Approximate values from a learned model.

With ML-RPBE, we obtain for the (100) surface of V5GaIr2Pt2 (space group I4mm) a ΔE_H (RPBE) of -0.71 eV. With ML-r2SCAN+rVV10, we obtain for Ir (111) bonded to B-ended rhenium diboride-structured ReB2 (0001) (remark: this method failed a lab check) an interface separation energy of 3.54 J/m². Calculations on cubic CdSe (100) on top of ErAs (100) with ML-r2SCAN+rVV10 (remark: this method failed a lab check) yield a work of separation per unit area of 0.85 J/m². With ML-r2SCAN, we obtain for rhombohedral AuPd4Sn2GaLa2 (space group R-3m, rhombohedral) a heat of formation of -0.79 eV per atom. With ML-r2SCAN+rVV10 with HSE06 band edges, we obtain for Nb5Te4 (110)/KO (111) (remark: this method failed a lab check) an n-type Schottky barrier of 3.17 eV. Calculations on orthorhombic ZrGe2O6 (space group Pbcn, orthorhombic) with ML-HSE06 yield a heat of formation of -2.28 eV per atom. With ML-r2SCAN, we obtain for a monoclinic Cr2Ho3Pr9O24(110) slab (space group C2, monoclinic) a surface energy per unit area of 0.93 J/m². Calculations on tetragonal Ga26Ti10BaSe5 (space group I4/mmm, tetragonal) with ML-r2SCAN yield a shear modulus G of 61 GPa. Calculations on amorphous Sb22As17In16Se45 with ML-r2SCAN+rVV10 (remark: a learned potential made the glass) yield an E-modulus of 27.5 GPa. Calculations on glassy SiO2–SrO–La2O3–MgO (48.4 mol% SiO2, 40 mol% SrO, 5.3 mol% La2O3, 6.3 mol% MgO) with ML-r2SCAN (remark: a learned potential made the glass) yield a per-atom formation energy of -3.20 eV per atom. With ML-r2SCAN+rVV10, we obtain for glassy Nb2O5–TiO2–TeO2 (49.3 mol% Nb2O5, 43.3 mol% TiO2, 7.5 mol% TeO2) (remark: a learned potential made the glass) a density of 4.30 g/cm^3. Calculations on amorphous Ga26Si74 with ML-r2SCAN+D3 (remark: a learned potential made the glass) yield a per-atom formation energy of -0.49 eV per atom.